Approximate values from a learned model for materials that may not exist (not simulated directly).

With ML-r²SCAN, we obtain for Ga6SnB6H12 in C2/c a maximum polar LO phonon wavenumber of 2734 cm⁻¹.

Calculations on C34H28CaS2O8P2 in C2 with ML-r²SCAN+rVV10 shifted to the HSE06 gap yield an ideal solar cell efficiency for a 0.5 μm thick absorber with direct absorption only of 0 %.

Calculations on the (10-10) surface of Y3CuAl3Si2 in P-62m with ML-r²SCAN yield a direction-averaged surface stress (tensile positive) of 1.3 N/m.

Calculations on ZnPt2Se3 in P-3m1 with ML-r²SCAN yield a resistivity scaling figure of merit ρλ for the best axis of 85 ×10⁻¹⁶ Ω m².